Values estimated by a neural network for materials that may not exist (not first-principles results)

We ran ML-r2SCAN on crystalline Ti3HfC4 deposited on a-ZrO2, with 2 interfacial O atoms per nm² (remark: a learned potential made the glass) and found that its W_sep (unrelaxed) is 4.6 J m⁻².
When V4AgAs2Au [Cmcm] is calculated with ML-r2SCAN, the bulk modulus is 111 GPa.